Estimated by a model fitted to DFT

rutile germanium oxide [#136], complex of a vacancy on the oxygen sublattice and a scandium substitutional on germanium; ML-predicted HSE06 (remark: shallow levels aren't counted); (+1/−1) transition level below the conduction band: 0.76 eV
alpha-calcium fluoride, complex of the oxygen interstitial and the nitrogen interstitial; surrogate HSE06 (remark: shallow levels aren't counted); (0/−1) acceptor level above the valence band: 4.16 eV
α-quartz silicon dioxide, complex of the lithium interstitial and a carbon substitutional on oxygen; surrogate HSE06; association energy (positive if bound) for p-type limit, E_F = E_v: -1.64 eV
m-zirconium oxide, complex of a strontium substitutional on zirconium and a sodium substitutional on zirconium; ML-estimated HSE06 (remark: shallow levels aren't counted); (−1/−3) transition level above the valence band: 1.61 eV
2H-molybdenum(IV) sulfide [#194], complex of the oxygen interstitial and the nitrogen interstitial; ML-predicted HSE06; association energy (positive if bound) for N_i• + O_i× → (N_i–O_i)•: 0.81 eV
4H-silicon carbide, complex of an iodine substitutional on carbon and a cobalt substitutional on carbon; ML-estimated HSE06; association energy (positive if bound) for Co_C× + I_C••• → (Co_C–I_C)•••: 0.38 eV
2H-aluminum nitride, complex of the carbon interstitial and an arsenic substitutional on nitrogen; surrogate HSE06; association energy (positive if bound) for As_N•• + C_i•• → (As_N–C_i)••••: 0.87 eV
InGaZnO4 (IGZO) [#10], complex of the beryllium interstitial and a bromine substitutional on oxygen, an ordered alloy; ML-HSE06; association energy (positive if bound) for Br_O• + Be_i•• + 2 e⁻ → (Br_O–Be_i)•: -0.49 eV